Estimates, from a fitted model

Sample: ordered Cu3Sb2Te3.75S0.25. Known ML-estimated room-temperature thermal conductivity: 0.83 W/(m K).
Recall: the ML-estimated thermal conductivity of BaCd2ZnSe4 is 0.92 W/(m K).
Hint: K2S6Si2Zn has an ML-estimated thermal conductivity of 0.59 W m⁻¹ K⁻¹.
In contrast, TmNiP has an ML-estimated thermal conductivity of 31.2 W/(m K).